Surrogate-model predictions

Mg on Si's site next to N on C's site in 3C-SiC was studied in surrogate HSE06, where its neutral-state association energy equals 3.18 eV.
A Li_Hf substitution paired with an O atom at an interstitial site in monoclinic HfO2 was studied in surrogate HSE06, where its binding energy for E_F pinned at the host's own trapped hole's level equals 0.54 eV.